thionyl difluoride (space group P2₁), oxygen-site vacancy, at the allowed chemical potentials that minimize its formation energy
functional: ML-r2SCAN+rVV10 with HSE06 band edges
remark: further charges may be stable
defect formation energy E^f for a mid-gap Fermi level: 0.98 eV

Ba3Al2F12 (space group Pnnm), O on F's site
functional: ML-r2SCAN with HSE06 band edges
remark: further charges may be stable
(0/-1) CTL above the VBM: 3.46 eV